Al3F23Sr7 [C2/c] by ML-hybrid DFT (HSE06) => estimated band-gap energy 9.20 eV
Al(111)/lithium niobate-type LiNbO3(11−20) by ML-r2SCAN+rVV10 with HSE06 band edges => n-SBH 0.59 eV
(100)-oriented Ga2SbZr5 surface [I4/mcm] by an ML model of the study of adsorption in HSE06+D4 (starting from r2SCAN's structures) => HSE06-D4 E_ad of O -3.59 eV
GeSe monolayer/Pt(110) interface by ML-r2SCAN+rVV10 => unrelaxed separation energy per unit area 3.64 J m-2